Properties predicted by machine learning for materials that may not exist (not first-principles results):

According to ML-r2SCAN+rVV10, amorphous Ti0.54Lu0.34Al0.12O1.77 (remark: a learned potential made the glass) has a Young's modulus of 124 GPa.
At the ML-r2SCAN, from the Fermi surface level, Hf7ZrSi8 in P-421m shows a mean plasma frequency of 2.9 eV.